Estimates, from a fitted model

For each compound: ML-estimated rigidity modulus [GPa]; ML-estimated thermal conductivity [W/(cm K)]; ML-estimated Young's modulus E [GPa]
Ni2TiO4, 75, 0.061, 198
CrTeBrO3 (P4/nmm), 26.0, 0.0214, 64
Sn2Ni2Hf, 49.7, 0.216, 138
Sr0.92Fe4Sb9.87Sn2.13, 45.8, 0.0142, 111
Zn20Be2Zr, 54, 0.317, 143
Al2SrLa2O7 (I4/mmm), 98, 0.0390, 241
TiSr2SiO6, 119, 0.063, 300
Mg3Al2Ge3O12 (Ia-3d), 85, 0.0442, 216